BaMnGe2O7 (space group C2) by ML-r²SCAN+U -> separation of the two highest valence bands in the VBM spin channel 0.093 eV
Al7Au4Ca3 (space group C2/m, No. 12) by ML-r2SCAN meta-GGA -> lowest of the three principal unscreened plasma energies 3.13 eV
RbBiTe2 (space group R-3m) by ML-r²SCAN+rVV10 -> hole effective mass along c 5.9 m0
Hg2Y2Ca5As2O15 (space group P-62m, No. 189) by ML-HSE06 hybrid DFT -> sub-gap reflectivity R 0.099
SnSb2 (space group C2/m) by ML-r²SCAN+rVV10 -> longitudinal speed of sound 3.34 km s⁻¹
Ni2LuO5B (space group Pbam, No. 55) by ML-r²SCAN+U -> spacing of the two lowest conduction bands in the spin channel of the CBM 0.01 eV
BS2 (space group P21/c), P on S's site by ML-r²SCAN+rVV10 with HSE06 band edges (remark: further charges may be stable) -> E_CBM - E(0/−1) 1.24 eV
TaTiSc2Si2 (space group P-4m2, No. 115) by ML-r2SCAN meta-GGA -> B/G 1.98